Rough figures, taken from calculations and perturbed at random.

The binding energy Eb (positive means attraction) for neutral pair from neutral constituents for the beryllium-fluorine pair (Be_Ga–F_O) in monoclinic Ga2O3, according to approximate HSE06, is about 3.7 eV.
Based on approximate r2SCAN+rVV10 with HSE06 band edges, the electron Schottky barrier for a hexagonal Cd(0001)/orthorhombic Sr2PdO3(001) Schottky contact (remark: this method failed a lab check: a barrier's change between two metals on one substrate) is estimated at 0.23 eV.
Approximate HSE06 | a substitutional Al impurity (Ge or Si site) at the Si0.75Ge0.25-on-Si(001) interface (impurity sheet density 1.69×10¹⁴ cm⁻²) (remark: the alloy is an ordered stand-in) | segregation energy E_seg from the Si0.75Ge0.25 interior | about 0.02 eV
Estimated segregation energy E_seg from the Si0.5Ge0.5 interior for a substitutional B impurity (Ge or Si site) at the Si0.5Ge0.5-on-Si(110) interface (impurity sheet density 1.19×10¹⁴ cm⁻²) (remark: the alloy is an ordered stand-in) (approximate r²SCAN): 0.14 eV.
Evaluating the Em (3D) for hydrogen hopping between interstitial positions in W with approximate r²SCAN gives 0.7 eV.
If you need the binding energy Eb (positive means attraction) for neutral pair from neutral constituents for the lanthanum-copper pair (La_Hf–Cu_i) in m-HfO2, approximate HSE06 gives about 4.7 eV.
[approximate r²SCAN] The grain boundary segregation free energy for Os in Ta at 700 K is -0.24 eV.
Result for the silicon-silicon pair (Si_As–Si_Ga) in GaAs, approximate HSE06 level, binding energy Eb (positive means attraction) for neutral pair from neutral constituents: 2.38 eV.
Our approximate HSE06 estimate of the interface segregation energy E_seg with respect to bulk Si for a substitutional B impurity (Ge or Si site) at the Si0.5Ge0.5-on-Si(110) interface (impurity sheet density 1.19×10¹⁴ cm⁻²) (remark: the alloy is an ordered stand-in) is about -0.19 eV.
